According to ML-r²SCAN+rVV10, the NiSi2(110)/ZrNCl monolayer junction has a unrelaxed work of separation of 0.28 J/m².

According to ML-r²SCAN+rVV10, the NiAl(110)/PdS2 monolayer junction has a unrelaxed work of separation of 1.73 J/m².

At the ML-r²SCAN+rVV10 level, the Hf(0001)/HfSe2 monolayer junction shows a unrelaxed work of separation of 1.97 J/m².

At the ML-r²SCAN+rVV10 level, the Ca2N/α-In2Se3 monolayer (tetrahedral In down) junction shows a unrelaxed work of separation of 3.06 J/m².